Machine-learning estimates, not calculations

ML-predicted HSE06 predicts that a Co_C-V_C pair in 4H-SiC has a pair binding energy (positive means attraction) for (Co_C-V_C) (q = +2) from Co_C (q = 0) + V_C (q = +2) of 1.48 eV.
ML-HSE06 gives a Mg_Hf-Re_Hf pair in monoclinic HfO2 a pair binding energy (positive means attraction) for (Mg_Hf-Re_Hf) (q = -2) from Mg_Hf (q = -2) + Re_Hf (q = 0) of 0.13 eV.